Machine-learning estimates for possibly hypothetical materials.

ML-DFT (r2SCAN) run on Rb2SnO2 (P212121) finished: dimensionless Fröhlich hole–phonon coupling constant = 5.6
ML-DFT (r2SCAN) run on Mg8Cd3Si10Ni3Ge6 (Amm2) finished: Poisson's ratio = 0.284
ML-DFT (r2SCAN) run on Ca2NaGaF8 (Cmmm) finished: dimensionless Fröhlich hole–phonon coupling constant = 16.4
ML-r2SCAN shifted to the HSE06 gap run on La10W3O24 (C2) finished: Abbe number (νd) = 29.6